Estimates from a network trained on simulations for known or invented materials (not calculations):

formula, space group, case, theory, remark, result
IrOCl3, P42/mnm, (211) surface, ML-DFT (r2SCAN), -, surface energy 0.20 J/m^2
YBTeO6, P-31c, "pair of B_Te and Te_B antisite defects, charge: 0", ML-r2SCAN+U, -, site-exchange energy for two neighboring atoms 4.06 eV
Pa-3 MgTe2(100) on F-43m AlP(110), -, -, ML-r2SCAN+rVV10 with HSE06 band edges, -, E_v(MgTe2) - E_v(AlP) 0.71 eV
TiSc6Te2, P-62m, "neutral Te vacancy (V(Te)), Te-rich", ML-DFT (r2SCAN), -, formation enthalpy 4.25 eV
W3RhNb2Se4S8, R3m, -, ML-r2SCAN+rVV10, -, Drude plasma energy ħΩ_p 1.36 eV
Al, P63/mmc, dilute Ga solute, ML-DFT (r2SCAN), -, enthalpy of solution from the pure element 0.36 eV
MnTiV2O8, I-4m2, -, ML-r2SCAN+U and HSE06, -, static dielectric constant κ 32.3
(Y2O3)0.336(SiO2)0.473(La2O3)0.191 glass, -, -, an ML model of a learned potential, -, ρ_mass 4.79 g/cm3
Ir2Ga5GdBa4, P4/mmm, -, ML-DFT (r2SCAN), -, estimated energy band gap 0.00 eV
Ga3ScS6, P-31c, -, ML-DD-RSH-CAM with spin-orbit coupling, -, estimated energy band gap 3.35 eV
BaSb3As3O12, Imma, "(001)-oriented surface, from the bulk band edges", ML-DFT (r2SCAN), -, ionization potential 5.49 eV
Pt(100)–PtTe2 monolayer interface, -, -, ML-r2SCAN+rVV10 with HSE06 band edges, this method failed a lab check, E_c − E_F at the interface 1.00 eV